{"compound": "Fm-3m Na2Te(111) on Fm-3m Li2O(111)", "method": "ML-r²SCAN+rVV10 with HSE06 band edges", "valence band offset of the film with respect to the substrate [eV]": 1.05}
{"compound": "P-3m1 SrZn2As2(0001) on R-3m SnSb2Te4(0001)", "method": "ML-r²SCAN+rVV10 with HSE06 band edges", "valence band offset of the film with respect to the substrate [eV]": 0.36}
{"compound": "Cmcm CsCuO(100) on Fd-3m Lu2Ti2O7(100)", "method": "ML-r²SCAN+rVV10 with HSE06 band edges", "valence band offset of the film with respect to the substrate [eV]": 2.37}
{"compound": "cubic boron arsenide (110) on titanium dioxide (110) [P42/mnm]", "method": "ML-r²SCAN+rVV10 with HSE06 band edges", "valence band offset of the film with respect to the substrate [eV]": 2.65}
{"compound": "cubic rubidium fluoride (100) on M'-type gadolinium tantalate (001)", "method": "ML-r²SCAN+rVV10 with HSE06 band edges", "remark": "4f levels left out", "valence band offset of the film with respect to the substrate [eV]": -1.55}
{"compound": "tetragonal zinc diphosphide (001) on rhombohedral indium fluoride (11-20)", "method": "ML-r²SCAN+rVV10 with HSE06 band edges", "valence band offset of the film with respect to the substrate [eV]": 4.84}
{"compound": "B3 beryllium telluride (100) on trigonal CaMg2As2(10-11)", "method": "ML-r²SCAN+rVV10 with HSE06 band edges", "valence band offset of the film with respect to the substrate [eV]": 0.11}
{"compound": "orthorhombic Ag2BaSnSe4(001) on tetragonal tin dioxide (101)", "method": "ML-r²SCAN+rVV10 with HSE06 band edges", "valence band offset of the film with respect to the substrate [eV]": 3.14}
{"compound": "trigonal magnesium chloride (0001) on orthorhombic magnesium tetraboride (100)", "method": "ML-r²SCAN+rVV10 with HSE06 band edges", "valence band offset of the film with respect to the substrate [eV]": -6.00}
{"compound": "P42/m La2Pd2O5(100) on Pc Ag2ZnSiS4(010)", "method": "ML-r²SCAN+rVV10 with HSE06 band edges", "valence band offset of the film with respect to the substrate [eV]": -0.21}
{"compound": "orthorhombic magnesium germanium nitride (010) on rhombohedral alumina(11-23), fit 2", "method": "ML-r²SCAN+rVV10 with HSE06 band edges", "valence band offset of the film with respect to the substrate [eV]": 1.64}
{"compound": "cubic lithium sulfide (111) on polar orthorhombic zirconia(100)", "method": "ML-r²SCAN+rVV10 with HSE06 band edges", "valence band offset of the film with respect to the substrate [eV]": 2.10}